Machine-learning estimates, not calculations

formula  system  method  diffusion barrier [eV]
zinc-blende ZnS  interstitial Cu atom, q = +2  surrogate HSE06  0.47